Estimated by a model fitted to DFT

We ran ML-predicted r2SCAN+rVV10 on Pm-3n Nb3Pt(100) on P-3m1 Rb2PtC2(10-10) (remark: this method failed a lab check: work of separation) and found that its interface separation energy is 1.6 J m⁻².
We ran ML-predicted r2SCAN+rVV10 on P42/mnm TaO2(100) on P6222 NbSi2(10-10) and found that its interface separation energy is 2.04 J m⁻².
We ran ML-predicted r2SCAN+rVV10 on a Ga(010) coating on GeO2(110) (rutile type) (remark: this method failed a lab check: a work of adhesion's change between two substrates) and found that its work of interfacial separation per unit area is 1.51 J m⁻².
We ran ML-predicted r2SCAN+rVV10 on C-type Lu2Si2O7(110) with a trigonal HfTe2(0001) overlayer (remark: this method failed a lab check: work of separation) and found that its interface separation energy is 0.37 J m⁻².
We ran ML-predicted r2SCAN+rVV10 on orthorhombic ScSi(010) with a monoclinic CoGe(110) overlayer and found that its interface separation energy is 2.83 J m⁻².
We ran ML-predicted r2SCAN+rVV10 on orthorhombic Zn2SnO4(001) [spinel (100)] with a cubic ZnTe(100) overlayer and found that its interface separation energy is 1.3 J m⁻².
When monoclinic TaSb2(20-1) with a B1 HoAs(100) overlayer is calculated with ML-predicted r2SCAN+rVV10, the interface separation energy is 0.86 J m⁻².
We ran ML-predicted r2SCAN+rVV10 on SiO2(101) [P41212] with a tetragonal Sr4As2O(101) overlayer and found that its interface separation energy is 2.55 J m⁻².
When P63/mmc Zn(10-10) on Pnma GdAlO3(110) is calculated with ML-predicted r2SCAN+rVV10 (remark: this method failed a lab check: work of separation), the interface separation energy is 0.87 J m⁻².
We ran ML-predicted r2SCAN+rVV10 on cubic spinel ZnAl2S4(100) with a cubic Sc2O3(100) overlayer and found that its interface separation energy is 2.14 J m⁻².
We ran ML-predicted r2SCAN+rVV10 on Pm-3m CoGa(110) on Fd-3m ZnAl2O4(110) (remark: this method failed a lab check: work of separation) and found that its interface separation energy is 1.1 J m⁻².
We ran ML-predicted r2SCAN+rVV10 on Pnma LaGaO3(110) on R-3m Cs2O(0001) and found that its interface separation energy is 0.61 J m⁻².
When cubic BAs(110) with a tetragonal AlInP2(100) [zincblende (110)] overlayer is calculated with ML-predicted r2SCAN+rVV10, the interface separation energy is 1.53 J m⁻².
When orthorhombic Pb3O4(100) with an orthorhombic Pt2Ge3(201) overlayer is calculated with ML-predicted r2SCAN+rVV10 (remark: this method failed a lab check: work of separation), the interface separation energy is 1.43 J m⁻².
We ran ML-predicted r2SCAN+rVV10 on orthorhombic Sr2Ge(100) with a β-Ta2N(0001) overlayer (remark: this method failed a lab check: work of separation) and found that its interface separation energy is 1.59 J m⁻².
When R-3m CuAlO2(11-20) on P63/mmc BN(0001) is calculated with ML-predicted r2SCAN+rVV10, the interface separation energy is 0.39 J m⁻².
When orthorhombic perovskite NdGaO3(110) with a rhombohedral Bi2Se3(0001) overlayer is calculated with ML-predicted r2SCAN+rVV10, the interface separation energy is 0.39 J m⁻².
When orthorhombic WTe2(001) with an orthorhombic Nb2B3(010) overlayer is calculated with ML-predicted r2SCAN+rVV10, the interface separation energy is 1.67 J m⁻².
When R-3c Ga2O3(01-12) on I-42m NiSi3P4(100) is calculated with ML-predicted r2SCAN+rVV10, the interface separation energy is 1.11 J m⁻².
We ran ML-predicted r2SCAN+rVV10 on tetragonal AgInS2(110) with an orthorhombic ScGe(010) overlayer (remark: this method failed a lab check: work of separation) and found that its interface separation energy is 1.47 J m⁻².
We ran ML-predicted r2SCAN+rVV10 on a Ce(111) coating on ZrO2-terminated cubic perovskite-type BaZrO3(001) (remark: this method failed a lab check: a work of adhesion's change between two substrates) and found that its work of interfacial separation per unit area is 1.58 J m⁻².
When hexagonal Ru(10-10) with a ζ-Fe2N-type W2C(101) overlayer is calculated with ML-predicted r2SCAN+rVV10, the interface separation energy is 5.12 J m⁻².
We ran ML-predicted r2SCAN+rVV10 on cubic KHgF3(110) with a monoclinic Ga4GeO8(001) overlayer and found that its interface separation energy is 1.68 J m⁻².
When full-Heusler Co2FeAl(111) with a monoclinic TaS3(10-2) overlayer is calculated with ML-predicted r2SCAN+rVV10, the interface separation energy is 2.25 J m⁻².
We ran ML-predicted r2SCAN+rVV10 on cubic Ir3Ge7(100) with a cubic TiIr3(100) overlayer and found that its interface separation energy is 4.11 J m⁻².
When hexagonal HfB2(0001) with an orthorhombic PdGe(011) overlayer is calculated with ML-predicted r2SCAN+rVV10, the interface separation energy is 3.75 J m⁻².
We ran ML-predicted r2SCAN+rVV10 on hexagonal Ru2B3(10-10) with a bcc Cr(110) overlayer and found that its interface separation energy is 5.06 J m⁻².
We ran ML-predicted r2SCAN+rVV10 on hexagonal Tc(0001) with a cubic ZrN(100) overlayer and found that its interface separation energy is 3.19 J m⁻².
When hexagonal YCu5(10-10) with a hexagonal MgB2(0001) overlayer is calculated with ML-predicted r2SCAN+rVV10, the interface separation energy is 3.99 J m⁻².
We ran ML-predicted r2SCAN+rVV10 on rhombohedral RbHoO2(0001) with a cubic CdTe(111)B overlayer and found that its interface separation energy is 0.44 J m⁻².
We ran ML-predicted r2SCAN+rVV10 on orthorhombic CaTiO3(010) with an orthorhombic Cr3C2(001) overlayer (remark: this method failed a lab check: work of separation) and found that its interface separation energy is 2.9 J m⁻².
When Pm-3m YPt3(100) on R-3m Ba3Nb2O8(01-12) is calculated with ML-predicted r2SCAN+rVV10 (remark: this method failed a lab check: work of separation), the interface separation energy is 1.06 J m⁻².